Estimated by a model fitted to DFT

Q: What does ML-r2SCAN+rVV10 give for the CuAu-I-type MnPt (101)/rhombohedral KLaTe₂ (01-12) interface (remark: this method failed a lab check: work of separation)?
A: The W_sep is 1.2 J/m².

Q: What does ML-r2SCAN+rVV10 give for the tetragonal Ta₂Se (001)/orthorhombic NiGe (001) interface?
A: The W_sep is 0.7 J/m².

Q: What does ML-r2SCAN+rVV10 give for P6/mmm NbB2(0001) on Pm-3m Cu3Au(111)?
A: The W_sep is 4 J/m².

Task: estimate the ML-r2SCAN+rVV10 result for the cubic LuRh₂ (110)/cubic YZn (100) interface.
Answer: W_sep 4.1 J/m²

Q: What does ML-r2SCAN+rVV10 give for the rutile-type GeO₂ (101)/Ir (001) interface (remark: this method failed a lab check: a work of adhesion's change between two substrates)?
A: The W_sep is 2.1 J/m².

Task: estimate the ML-r2SCAN+rVV10 result for the orthorhombic ScSi (010)/hexagonal AuSn (10-11) interface.
Answer: W_sep 2.2 J/m²

Q: What does ML-r2SCAN+rVV10 give for the hexagonal NbN (10-12)/tetragonal FeF₂ (001) interface (remark: this method failed a lab check: work of separation)?
A: The W_sep is 2.5 J/m².

Q: What does ML-r2SCAN+rVV10 give for the orthorhombic GeSe (100)/B1 CdO (100) interface?
A: The W_sep is 0.6 J/m².

Q: What does ML-r2SCAN+rVV10 give for I4/mcm Mo5Si3(100) on Fm-3m Xe(100) (remark: this method failed a lab check: work of separation)?
A: The W_sep is 0.3 J/m².

Task: estimate the ML-r2SCAN+rVV10 result for the chalcopyrite AgAlTe₂ (101)/cubic GaP (110) interface.
Answer: W_sep 0.5 J/m²

Task: estimate the ML-r2SCAN+rVV10 result for the N-terminated tungsten carbide-type TaN (10−12)/Pb (111) interface (remark: this method has passed no lab check, and failed one on pairs that react).
Answer: W_sep 1 J/m²

Q: What does ML-r2SCAN+rVV10 give for the rhombohedral CaSnF₆ (11-20)/cubic LuNiSb (110) interface?
A: The W_sep is 1.3 J/m².

Q: What does ML-r2SCAN+rVV10 give for Cmcm BaCu4S3(010) on P63mc ZnO(10-10)?
A: The W_sep is 0.8 J/m².

Q: What does ML-r2SCAN+rVV10 give for the cubic ScPd₃ (110)/tetragonal Pt₂Si (112) interface?
A: The W_sep is 3.8 J/m².

Task: estimate the ML-r2SCAN+rVV10 result for the A15 W (100)/rutile-type RuO₂ (110) interface.
Answer: W_sep 4.2 J/m²

Q: What does ML-r2SCAN+rVV10 give for the B-terminated ReB₂ (0001)/W (110) interface (remark: this method has passed no lab check, and failed one on pairs that react)?
A: The W_sep is 4.9 J/m².

Task: estimate the ML-r2SCAN+rVV10 result for the tetragonal Fe₂B (211)/cubic ScN (100) interface (remark: this method failed a lab check: work of separation).
Answer: W_sep 2.1 J/m²

Task: estimate the ML-r2SCAN+rVV10 result for Pm-3n V3Sb(110) on Fm-3m Pd(111).
Answer: W_sep 5.2 J/m²

Q: What does ML-r2SCAN+rVV10 give for the Hf-terminated SrHfO₃ (101)/Li (110) interface (remark: this method failed a lab check: a work of adhesion's change between two substrates)?
A: The W_sep is 1.3 J/m².

Task: estimate the ML-r2SCAN+rVV10 result for the tetragonal V₃B₂ (100)/anti-ThCr2Si2-type La₂BiO₂ (101) interface.
Answer: W_sep 2.2 J/m²

Task: estimate the ML-r2SCAN+rVV10 result for P21/m ZrTe3(001) on Pm-3m YZn(110).
Answer: W_sep 1.5 J/m²

Q: What does ML-r2SCAN+rVV10 give for the hexagonal Be (0001)/α-CaF₂ (110) interface (remark: this method failed a lab check: work of separation)?
A: The W_sep is 0.5 J/m².

Q: What does ML-r2SCAN+rVV10 give for the cubic Ir (100)/tetragonal TiAl (110) interface?
A: The W_sep is 5.8 J/m².

Task: estimate the ML-r2SCAN+rVV10 result for I4/mcm Ta2Si(101) on Pnma Co2Si(001).
Answer: W_sep 4.5 J/m²